Estimates, from a fitted model

Columns: ML-estimated microhardness [GPa]; ML-estimated average volume per atom [Å³]; ML-estimated thermal conductivity [W/mK]
Y3Si2 5.8, 24, 2.5
La2HoNbO6.92S0.08 6.9, 14.3, 0.9
InCdRbSb2 1.59, 33, 1.0
Pt0.8Rh0.2 0.80, 14.8, 54
CsMg2Ge2 [P-3m1] 3.01, 28, 1.9
LiB12 [I4/mmm] 36.9, 7.5, 55
VSc2Nd2PO11 7.6, 12.8, 2.0
ZrHoB4 16.0, 11.0, 68
Sb2Sn [Pnnm] 1.58, 29, 14
Pt3.43Rh0.57 0.82, 14.9, 50
InNiS 3.99, 17.0, 12
InCa3 1.28, 35, 6.4
NiYBr4 1.34, 28, 1.3
ordered Hf0.75Ti0.25O2 10.1, 11.3, 3.2
B2Rh 17.1, 8.9, 49
LaTl2As2S7 [C2/m] 0.93, 26, 0.62
ZrWCr 8.3, 17.1, 35
Ti0.87V0.13C 31.7, 10.3, 30
Pt13Mg 1.48, 15.1, 46
Co1.7Cr0.3MnGe 7.2, 12.0, 10
LiMn 0.89, 16.1, 20
FeCoGePd 3.71, 13.0, 21
MgP2 [P6/mmm] 5.2, 22, 6.4
Ni0.39Pt2.61 1.26, 14.6, 53
Tl2Zr [P6/mmm] 1.57, 23, 14
Pt0.01Cu0.99 [Im-3m] 2.16, 11.8, 340
Ti0.2W0.8C 28.4, 10.4, 42
TiPdNbHf 4.36, 17.6, 19
Yb2LaSi2 4.14, 25, 1.8
CrNbMnW 9.5, 14.2, 29
Sn9AgLi21 2.33, 18.4, 13
Sn2Mg2Ce 2.40, 27, 2.4